Within ML-r2SCAN+rVV10 and r2SCAN, C4H7LiO6 [Cc] is found to have a maximum longitudinal piezoelectric strain coefficient of 11 pC/N.

Sb2Mn4O11 [C2/c] was studied in ML-DFT (r2SCAN), where its refr. index equals 2.4.

Within ML-r2SCAN shifted to the HSE06 gap, Ba1 Ca1 Cd2 Eu6 O13 [P-3m1] is found to have a direct-transition absorption onset at α = 10 × 10⁴ cm⁻¹ of 3.6 eV.

C1 Hf1 [P-6m2] was studied in ML-DFT (r2SCAN), where its F_vib(100 K) equals 65 meV/atom.